At the ML-r²SCAN level, NbCrV in Imma shows a product of resistivity and electron mean free path along the most favourable axis of 13.2 ×10⁻¹⁶ Ω m².
At the ML-r²SCAN level, Al5PdZn4 in P4/mmm shows a product of resistivity and electron mean free path along the most favourable axis of 9.8 ×10⁻¹⁶ Ω m².
According to ML-r²SCAN, rhombohedral Mg2Ni3Mn in No. 166 has a product of resistivity and electron mean free path along the most favourable axis of 10.3 ×10⁻¹⁶ Ω m².
According to ML-r²SCAN, orthorhombic RhIrSi2 in No. 31 has a product of resistivity and electron mean free path along the most favourable axis of 9.2 ×10⁻¹⁶ Ω m².
According to ML-r²SCAN, tetragonal Nb5Rh4Ir in No. 123 has a product of resistivity and electron mean free path along the most favourable axis of 5.87 ×10⁻¹⁶ Ω m².
According to ML-r²SCAN, trigonal YNiBPdRh in No. 156 has a product of resistivity and electron mean free path along the most favourable axis of 14.4 ×10⁻¹⁶ Ω m².
At the ML-r²SCAN level, tetragonal Hf3Sc3Fe2Rh8 in No. 123 shows a product of resistivity and electron mean free path along the most favourable axis of 14.7 ×10⁻¹⁶ Ω m².
At the ML-r²SCAN level, monoclinic U2Ru3Si5 in No. 15 shows a product of resistivity and electron mean free path along the most favourable axis of 38.5 ×10⁻¹⁶ Ω m².